Surrogate-model predictions

SiC (space group P63mc), Sr_Si bound to a nearest-neighbour Si vacancy in the +2 charge state, 4H | ML-r2SCAN | migration enthalpy 4.72 eV
tetragonal ZrO2, 0 state of interstitially diffusing Ru | surrogate r2SCAN | migration energy 1.87 eV
bixbyite In2O3, Na_In bound to a nearest-neighbour In vacancy, q = -5 | estimated r2SCAN | migration barrier 1.9 eV
HfO2, +3 state of interstitial N, monoclinic | estimated r2SCAN | energy barrier for diffusion (excluding formation) 1.9 eV
TiO2, substitutional Re on the Ti sublattice diffusing with a Ti vacancy with charge -3, rutile | surrogate r2SCAN | migration energy 2.54 eV
β-Ga2O3, -2 state of C on O moving with a neighbouring V_O | ML-estimated r2SCAN | migration barrier 3.84 eV
GeO2, interstitial Co atom [+1], α-quartz | ML-predicted HSE06 | kinetic barrier to long-range diffusion 0.28 eV
CdTe, interstitial Ti atoms [+3], zinc-blende | estimated HSE06 | migration barrier 1.17 eV
rock-salt MgO, interstitial Cu atoms carrying total charge -1 | ML-HSE06 | migration barrier 0.81 eV
zinc-blende ZnTe, +2 state of W_Zn–V_Zn pair | estimated r2SCAN | migration barrier 1.85 eV
Cu2O (space group Pn-3m), vanadium migration by the interstitial mechanism, cuprite, charge +1 | ML-DFT (r2SCAN) | migration barrier 0.88 eV
Si2N2O, C on interstitial sites [+2], orthorhombic | estimated r2SCAN | kinetic barrier to long-range diffusion 1.43 eV
bulk 2H-WSe2, Mo atom at an interstitial site in the 0 charge state | ML-HSE06 | migration barrier 1.55 eV
garnet Y3Al5O12, S atom at an interstitial site, q = 0 | ML-r2SCAN | migration barrier 0.85 eV
silicon, Cr interstitial in the -1 charge state | ML-estimated r2SCAN | activation energy for migration 0.77 eV
LiTaO3, Ru_i(0), rhombohedral | estimated r2SCAN | migration energy 1.38 eV
ZnS (space group F-43m), Be hopping via vacancies, zinc-blende, on Zn's site, paired with a vacancy of Zn, charge -2 | surrogate r2SCAN | migration enthalpy 1.54 eV
Ge (space group Fd-3m), -1 state of Cr on the Ge site paired with a Ge vacancy, diamond-cubic | ML-predicted r2SCAN | diffusion barrier 0.92 eV
HfSiO4, interstitial Br atoms in the +3 charge state, zircon-type | ML-r2SCAN | migration energy 1.08 eV
zircon, ZrSiO4, diffusing N interstitials, q = -1 | ML-r2SCAN | energy barrier for diffusion (excluding formation) 1.27 eV
wurtzite ZnO, interstitial N in the 0 charge state | ML-estimated HSE06 | energy barrier for diffusion (excluding formation) 1.8 eV
zinc-blende GaP, Re on interstitial sites in charge state +2 | ML-r2SCAN | activation energy for migration 1.2 eV
ZnSe, Re_Zn-V_Zn pair, q = +3, zinc-blende | ML-estimated HSE06 | energy barrier for diffusion (excluding formation) 2.17 eV
TaN (space group P-6m2), W migration by the vacancy mechanism, WC-type, on N's site, paired with a vacancy of N | surrogate r2SCAN | migration barrier 4.84 eV